Inset: Ga0.857In0.143N; ML-estimated dielectric constant ε_∞ = 5.2.
Inset: RbAg$_2$I$_2$Br; ML-estimated dielectric constant ε_∞ = 3.93.